ML-r2SCAN with spin–orbit coupling predicts that Ag47SbS24 (Amm2) has a conduction-band spin-splitting coefficient α of 0.0920 eV Å.
ML-r2SCAN with spin–orbit coupling predicts that monoclinic Ba₃ZnSi₂O₈ (C2/c, monoclinic) has a conduction-band spin-splitting coefficient α of 0.0000 eV Å.
ML-r2SCAN with spin–orbit coupling gives monoclinic GdCd(BF₄)F₆ (P2₁/c, monoclinic) a conduction-band spin-splitting coefficient α of 0.0000 eV Å.
ML-r2SCAN with spin–orbit coupling gives monoclinic Ba₃Al₄As₃P₃ (P2₁, monoclinic) a conduction-band spin-splitting coefficient α of 0.0676 eV Å.
ML-r2SCAN with spin–orbit coupling gives monoclinic Bi₂TeSH₂ (Pm, monoclinic) a conduction-band spin-splitting coefficient α of 1.1846 eV Å.
ML-r2SCAN with spin–orbit coupling predicts that monoclinic Cs₃KTe₂O₈ (Pm, monoclinic) has a conduction-band spin-splitting coefficient α of 0.0737 eV Å.
ML-r2SCAN with spin–orbit coupling gives tetragonal EuZnCl₄ (I4₁/a, tetragonal) a conduction-band spin-splitting coefficient α of 0.0001 eV Å.
ML-r2SCAN with spin–orbit coupling gives Cd4AsPI2 (Pc) a conduction-band spin-splitting coefficient α of 0.1179 eV Å.
ML-r2SCAN with spin–orbit coupling predicts that orthorhombic Sr₅Se₃O₁₄ (Cmce, orthorhombic) has a conduction-band spin-splitting coefficient α of 0.0000 eV Å.
ML-r2SCAN with spin–orbit coupling gives Ag2TeOF4 (Pc) a conduction-band spin-splitting coefficient α of 0.1496 eV Å.
ML-r2SCAN with spin–orbit coupling gives trigonal CsInHgF₆ (P3̄1c, trigonal) a conduction-band spin-splitting coefficient α of 0.0000 eV Å.
ML-r2SCAN with spin–orbit coupling predicts that monoclinic C₂₇H₁₈Br₂ (C2, monoclinic) has a conduction-band spin-splitting coefficient α of 0.0708 eV Å.